In place of calculations or measurements, all entries below give a machine-learned model's estimate of what the named method would yield. Some random noise has been added.

Q: What is the ML-estimated HSE06 neutral-pair binding energy for the Cd_Si substitutional defect as a nearest neighbour of a single Ta interstitial in SiGe (F-43m)? A: 1.3 eV.
Within the ML-estimated HSE06 approximation, the pair binding energy for the nearest-neighbour pair of one F atom in place of a host O atom and an extra H atom between lattice sites in GeO2 (P3121) (remark: all defects neutral) takes the value 0.5 eV.
Q: What is the ML-estimated r2SCAN dopant segregation energy for interstitial Co at the Si(110) face beneath a layer of PdCu3 (relaxed from COD 5910109) (remark: an idealized interface)? A: -2.0 eV.
With the ML-estimated HSE06 functional, the pair binding energy (energy of the isolated neutral defects minus that of the neutral pair) for a complex of a substitutional Fe atom and Ba at a site normally held by Ge at nearest-neighbour separation in Ge (Fd-3m) works out to 1.7 eV.
According to ML-estimated HSE06, the binding energy (energy released when two neutral defects form a neutral pair) for a single S vacancy and Ti on the W sublattice on neighbouring sites in monolayer WS2 equals 1.2 eV.
We report the ML-estimated r2SCAN interfacial segregation energy (energy at the preferred interface site, taking the semiconductor interior as zero) for substitutional As at the boundary between Si(111) and a film of ScSi (CrB type) (remark: an idealized interface) as -1.0 eV.
[ML-estimated HSE06] The binding energy (separated minus paired, all defects neutral) for a complex of a single Al interstitial and B at a site normally held by Ge at nearest-neighbour separation in SiGe, ordered as zinc blende (the real alloy is random) is 1.66 eV.
The entry for the NiAl(110)/TaN(11-20) (ε-TaN structure) boundary decorated with 0.17 ML of F (remark: this method has passed no lab check, and failed one on pairs that react) records the ML-estimated r2SCAN+rVV10 work of separation as 0.96 J/m2.
The defect-defect binding energy obtained with ML-estimated HSE06 for the first-neighbour pair formed by the Pd_i defect and Sc occupying one Si site in Si3N4 (P63/m) (remark: all defects neutral) is 4.04 eV.
For the GdSi (FeB type)/Ge(001) heterointerface hosting Te on a host lattice site (remark: an idealized interface), the interface segregation energy (lowest-energy interface site minus semiconductor bulk site) at the ML-estimated r2SCAN level of theory is -4.1 eV.
If you need the work of separation (relaxed, with the impurity staying on whichever surface gives the lower energy) for anti-CdI2-type Ta2C(01-12) covered first with 1.3e15 atoms/cm² of C and then with Cu(111) (remark: not checked against measurements), ML-estimated r2SCAN gives 2.4 J/m2.
